Estimated by a model fitted to DFT

I4/m Ti4O5(100) on Cmcm FeAl6(100) | ML-estimated r2SCAN+rVV10 | ideal work of separation 2.3 J m-2
Im-3m Ta(110) on a P-6m2 TaN(10-11) substrate | ML-estimated r2SCAN+rVV10 | ideal work of separation 4.9 J m-2
I4/mcm Zr2Si(101) on a Fm-3m MgS(100) substrate | ML-estimated r2SCAN+rVV10 (remark: this method failed a lab check: work of separation) | ideal work of separation 1.1 J m-2
Pm-3m TmTl(110) on a P6_3/mmc NiSb(10-11) substrate | ML-estimated r2SCAN+rVV10 | ideal work of separation 2.5 J m-2
Ag(111) coating on diamond-structured C(110) | ML-estimated r2SCAN+rVV10 (remark: this method failed its lab check) | ideal work of separation 2 J m-2
R-3m Ti8C5(01-12) on a Pm-3m LuMg(100) substrate | ML-estimated r2SCAN+rVV10 | ideal work of separation 2.2 J m-2
P2/c MgWO4(010) on a Pnma BaCl2(100) substrate | ML-estimated r2SCAN+rVV10 | ideal work of separation 0.6 J m-2
Fm-3m Al(111) on a F-43m BeS(110) substrate | ML-estimated r2SCAN+rVV10 (remark: this method failed a lab check: work of separation) | ideal work of separation 0.3 J m-2
R-3m PtCoO2(11-20) on Fm-3m Pd(100) | ML-estimated r2SCAN+rVV10 | ideal work of separation 2.6 J m-2
P4/mbm YB4(001) on a F-43m BN(100) substrate | ML-estimated r2SCAN+rVV10 (remark: this method failed a lab check: work of separation) | ideal work of separation 3.8 J m-2
Pm-3m SrTl(100) on a P4_2/mnm IrO2(110) substrate | ML-estimated r2SCAN+rVV10 | ideal work of separation 3.4 J m-2
C2/m Ni3Sn4(001) on a Fm-3m SrS(100) substrate | ML-estimated r2SCAN+rVV10 (remark: this method failed a lab check: work of separation) | ideal work of separation 0.7 J m-2
P-4m2 Si3Ge(110) [diamond structure (100)] on a C2/m AlNbO4(001) substrate | ML-estimated r2SCAN+rVV10 | ideal work of separation 0.9 J m-2
P6_222 NbGe2(0001) on a Fm-3m CoSi2(111) substrate | ML-estimated r2SCAN+rVV10 | ideal work of separation 2.8 J m-2
Cmcm ZrSi2(010) on an I4/mmm Y2BiO2(101) substrate | ML-estimated r2SCAN+rVV10 | ideal work of separation 2 J m-2
I41md NbAs(001) on Pm-3m TiIr3(100) | ML-estimated r2SCAN+rVV10 | ideal work of separation 5.5 J m-2
Pnma SrCO3(101) on a P2_1/m HfS3(001) substrate | ML-estimated r2SCAN+rVV10 | ideal work of separation 0.3 J m-2
C2/m Hf2Te(100) on Pnma Co2Si(001) | ML-estimated r2SCAN+rVV10 | ideal work of separation 2.9 J m-2
Pbcn V2C(111) on a F-43m ZnTe(110) substrate | ML-estimated r2SCAN+rVV10 (remark: this method failed a lab check: work of separation) | ideal work of separation 2 J m-2
Im-3m K(110) on a Fm-3m NaBr(110) substrate | ML-estimated r2SCAN+rVV10 (remark: this method failed a lab check: work of separation) | ideal work of separation 0.3 J m-2
P-4m2 AlInAs2(100) [zincblende (110)] on a Fm-3m CaTe(100) substrate | ML-estimated r2SCAN+rVV10 | ideal work of separation 0.3 J m-2
P6_3/mmc VP(10-10) on a Pm-3m YZn(100) substrate | ML-estimated r2SCAN+rVV10 | ideal work of separation 2.9 J m-2
I4/m Zr5Te4(110) on a Pnma TiSi(110) substrate | ML-estimated r2SCAN+rVV10 | ideal work of separation 1.3 J m-2
P4/mmm Ba2Nb5O9(001) on Ccce AuSn4(010) | ML-estimated r2SCAN+rVV10 | ideal work of separation 1 J m-2
Pm-3m VTc(110) on a P2_1/c MoO2(100) substrate | ML-estimated r2SCAN+rVV10 | ideal work of separation 2.8 J m-2
C2/c LuNbO4(110) on an Immm CsS(011) substrate | ML-estimated r2SCAN+rVV10 | ideal work of separation 1 J m-2
Pnma NdScO3(100) on a P2_1/m Bi2In4S9(001) substrate | ML-estimated r2SCAN+rVV10 | ideal work of separation 1.2 J m-2
Pnma Pt2Ge3(100) on a Pmmn CuTe(001) substrate | ML-estimated r2SCAN+rVV10 | ideal work of separation 1 J m-2
Fm-3m Ag(100) on P4/nmm ZrSiS(001) | ML-estimated r2SCAN+rVV10 | ideal work of separation 0.9 J m-2
Pm-3m Pd3Sn(100) on a R-3m Sr3V2O8(01-12) substrate | ML-estimated r2SCAN+rVV10 (remark: this method failed a lab check: work of separation) | ideal work of separation 0.9 J m-2
Fm-3m PbS(100) on R-3m KHoS2(10-14) | ML-estimated r2SCAN+rVV10 | ideal work of separation 0.9 J m-2
Pm-3m Ti3AlC(100) on a F-43m LiAlGe(110) substrate | ML-estimated r2SCAN+rVV10 (remark: this method failed a lab check: work of separation) | ideal work of separation 2.3 J m-2